an ML model of a dielectric-dependent hybrid+SOC predicts that an YLuO3/Ba0.5Sr0.5Hf0.25Ti0.75O3 heterostructure on a (001) Sr0.5Pb0.5ZrO3 substrate (remark: this method failed a lab check) has an E_c(Ba0.5Sr0.5Hf0.25Ti0.75O3) - E_c(YLuO3) of -3.1 eV.